Estimated by a model fitted to DFT

ML-r2SCAN+rVV10 predicts that a tetragonal PbTiO$_3$ (100)/tetragonal InGaAs$_2$ (100) [zincblende (110)] stack has a work of separation of 0.7 J/m².
ML-r2SCAN+rVV10 predicts that a tetragonal NbTe$_4$ (100)/orthorhombic Ba$_2$ZnAs$_2$ (010) stack (remark: this method failed a lab check: work of separation) has a work of separation of 0.7 J/m².
ML-r2SCAN+rVV10 predicts that Cmcm LaRh(001) on R-3m Bi2Se3(0001) (remark: this method failed a lab check: work of separation) has a work of separation of 1.7 J/m².
ML-r2SCAN+rVV10 predicts that a cubic CuI (111)A/trigonal SrMg$_2$Bi$_2$ (0001) stack has a work of separation of 0.6 J/m².
ML-r2SCAN+rVV10 predicts that an antifluorite Ir$_2$P (100)/cubic AlAs (110) stack (remark: this method failed a lab check: work of separation) has a work of separation of 3.4 J/m².
ML-r2SCAN+rVV10 predicts that a tetragonal Zr$_2$Ni (110)/rhombohedral NiTiO$_3$ (0001) stack (remark: this method failed a lab check: work of separation) has a work of separation of 3.8 J/m².
ML-r2SCAN+rVV10 gives P-3m1 CaZn2As2(0001) on P-421m BaS3(100) a work of separation of 0.7 J/m².
ML-r2SCAN+rVV10 gives Fm-3m Cu(111) on R-3m KLaS2(10-14) (remark: this method failed a lab check: work of separation) a work of separation of 0.8 J/m².
ML-r2SCAN+rVV10 predicts that Fd-3m SrPd2(110) on P213 PdGa(110) has a work of separation of 2.8 J/m².
ML-r2SCAN+rVV10 predicts that a tetragonal NbP (001)/rhombohedral HgIn (01-12) stack has a work of separation of 2.6 J/m².
ML-r2SCAN+rVV10 gives a cubic LuRh$_2$ (111)/cubic SrMg (111) stack a work of separation of 2.8 J/m².
ML-r2SCAN+rVV10 predicts that a hexagonal SrCuAs (10-10)/cubic InAs (110) stack has a work of separation of 0.7 J/m².
ML-r2SCAN+rVV10 predicts that I4/mcm CuAl2(101) on Im-3m Ra(100) has a work of separation of 1.4 J/m².
ML-r2SCAN+rVV10 predicts that K (110)/Sc-terminated ScB$_2$ (11−21) (remark: this method has passed no lab check, and failed one on pairs that react) has a work of separation of 0.6 J/m².
ML-r2SCAN+rVV10 gives a CaCu5-type ThIr$_5$ (10-10)/hexagonal LaSeF (10-10) stack (remark: this method failed a lab check: work of separation) a work of separation of 0.9 J/m².
ML-r2SCAN+rVV10 predicts that an orthorhombic Rb$_2$S$_3$ (010)/cubic BaO (100) stack has a work of separation of 0.4 J/m².
ML-r2SCAN+rVV10 gives a cubic PdCu$_3$ (110)/tetragonal SnO (001) stack (remark: this method failed a lab check: work of separation) a work of separation of 1.6 J/m².
ML-r2SCAN+rVV10 predicts that a pyrochlore Bi$_2$Ru$_2$O$_7$ (100)/cubic pyrochlore Ca$_2$Ta$_2$O$_7$ (100) stack (remark: this method failed a lab check: work of separation) has a work of separation of 1.6 J/m².
ML-r2SCAN+rVV10 gives a hexagonal SrPd$_5$ (0001)/cubic Laves phase PrMg$_2$ (111) stack a work of separation of 3.8 J/m².
ML-r2SCAN+rVV10 predicts that Pm-3m PrCd(100) on I-4 Ni3P(100) has a work of separation of 3.4 J/m².
ML-r2SCAN+rVV10 gives Pnma Ni2Si(001) on I4/mcm Ir3Si(001) a work of separation of 4.8 J/m².
ML-r2SCAN+rVV10 predicts that Cd (0001)/Li$_2$SiO$_3$ (100) (remark: this method failed a lab check: a work of adhesion's change between two substrates) has a work of separation of 0.3 J/m².
ML-r2SCAN+rVV10 predicts that a face-centered cubic Pb (110)/tetragonal Nb$_5$Si$_3$ (100) stack has a work of separation of 2.3 J/m².
ML-r2SCAN+rVV10 predicts that an orthorhombic Bi$_2$SiO$_5$ (100)/orthorhombic CaSnO$_3$ (010) stack has a work of separation of 2 J/m².
ML-r2SCAN+rVV10 predicts that a TiSi$_2$ (001) (Fddd)/cubic NaF (100) stack (remark: this method failed a lab check: work of separation) has a work of separation of 0.5 J/m².
ML-r2SCAN+rVV10 predicts that P63/mmc Tc(0001) on P42/mmc PtS(101) (remark: this method failed a lab check: work of separation) has a work of separation of 2.9 J/m².
ML-r2SCAN+rVV10 predicts that a cubic SrTl (111)/anti-K2NiF4-type Ca$_4$Bi$_2$O (001) stack (remark: this method failed a lab check: work of separation) has a work of separation of 0.9 J/m².
ML-r2SCAN+rVV10 predicts that a cubic ZrMo$_2$ (111)/MgCu2-type NdPt$_2$ (111) stack has a work of separation of 5 J/m².
ML-r2SCAN+rVV10 predicts that a tetragonal Ti$_2$N (110)/cubic LaSb (100) stack has a work of separation of 1.9 J/m².
ML-r2SCAN+rVV10 predicts that a SnSe (010) (Cmcm)/orthorhombic KCuO$_2$ (010) stack has a work of separation of 0.2 J/m².
ML-r2SCAN+rVV10 gives Fm-3m SrF2(111) on P21/m HfS3(001) a work of separation of 0.3 J/m².
ML-r2SCAN+rVV10 gives a CsCl-type VTc (100)/γ-Li$_3$PO$_4$ (101) stack (remark: this method failed a lab check: work of separation) a work of separation of 1.2 J/m².